Estimated by a model fitted to DFT

1. MAX-phase Ti2GaN (0001)/rhombohedral CaSnF6 (11-20) interface: surrogate r²SCAN+rVV10 (remark: this method failed a lab check: work of separation) separation work 3.2 J/m²
2. NaTl-type LiGa (111)/γ′-Cu3Al (100) interface: surrogate r²SCAN+rVV10 separation work 1.5 J/m²
3. C15 ZrW2 (110)/cubic TbHg (110) interface: surrogate r²SCAN+rVV10 separation work 3.5 J/m²
4. tetragonal YSi2 (001)/tetragonal ZnSnP2 (100) interface: surrogate r²SCAN+rVV10 (remark: this method failed a lab check: work of separation) separation work 1.4 J/m²
5. fcc Au (110)/L12 Ni3Si (100) interface: surrogate r²SCAN+rVV10 separation work 3.1 J/m²
6. Al(001) on KTaO3(110) (cubic perovskite structure): surrogate r²SCAN+rVV10 (remark: this method failed a lab check: a work of adhesion's change between two substrates) ideal work of separation (W_sep) 1.1 J/m²
7. orthorhombic Pd2B (101)/rhombohedral AlF3 (10-11) interface: surrogate r²SCAN+rVV10 (remark: this method failed a lab check: work of separation) separation work 0.4 J/m²
8. tetragonal ZnSnAs2 (100)/cubic CsF (100) interface: surrogate r²SCAN+rVV10 separation work 0.5 J/m²
9. P3121 GaPO4(0001) on P41212 SiO2(101): surrogate r²SCAN+rVV10 separation work 2.8 J/m²
10. ruthenium diboride-structured RuB2 (110)–Au (111) interface: surrogate r²SCAN+rVV10 (remark: this method has passed no lab check, and failed one on pairs that react) ideal work of separation (W_sep) 2.5 J/m²
11. orthorhombic Ag3Sn (001)/rhombohedral MoB2 (10-11) interface: surrogate r²SCAN+rVV10 separation work 2.7 J/m²
12. β-WP2 (010)/B2 HoMg (100) interface: surrogate r²SCAN+rVV10 separation work 3.5 J/m²
13. Fm-3m ZrN(100) on Fm-3m Ir(100): surrogate r²SCAN+rVV10 separation work 3.9 J/m²
14. Pm-3m SrTiO3(100) on P4/nmm LiOH(001): surrogate r²SCAN+rVV10 separation work 0.7 J/m²
15. hexagonal WC (10-10)/orthorhombic InPO4 (112) interface: surrogate r²SCAN+rVV10 (remark: this method failed a lab check: work of separation) separation work 1.2 J/m²
16. anti-CdI2-structured Ta2C (0001)–Pb (111) interface: surrogate r²SCAN+rVV10 (remark: this method has passed no lab check, and failed one on pairs that react) ideal work of separation (W_sep) 2.7 J/m²
17. ilmenite-structured ZnTiO3 (0001)–Zr (0001) interface: surrogate r²SCAN+rVV10 (remark: this method failed a lab check: a work of adhesion's change between two substrates) ideal work of separation (W_sep) 2.5 J/m²
18. B2 HoMg (100)/rock-salt LiI (100) interface: surrogate r²SCAN+rVV10 (remark: this method failed a lab check: work of separation) separation work 0.6 J/m²
19. cubic BaZrO3 (100)/orthorhombic LaAsTe (101) interface: surrogate r²SCAN+rVV10 separation work 1.1 J/m²
20. antifluorite Rh2P (110)/hexagonal MoS2 (0001) interface: surrogate r²SCAN+rVV10 (remark: this method failed a lab check: work of separation) separation work 1 J/m²
21. hexagonal PtSb (10-11)/orthorhombic Nb3B4 (001) interface: surrogate r²SCAN+rVV10 separation work 3.7 J/m²
22. CsCl-type TbZn (110)/monoclinic HfTe3 (001) interface: surrogate r²SCAN+rVV10 separation work 1.6 J/m²
23. α-Pa (110)/hexagonal ScTe (10-10) interface: surrogate r²SCAN+rVV10 separation work 1.6 J/m²
24. I4/mcm Mo2B(001) on I-4 Zr3Te(110): surrogate r²SCAN+rVV10 separation work 4.5 J/m²